Surrogate-model predictions

α-Al2O3, F_O-Ni_i complex / ML-estimated HSE06 (remark: shallow levels aren't counted) / -1/-2 level, VBM-referenced: 7.91 eV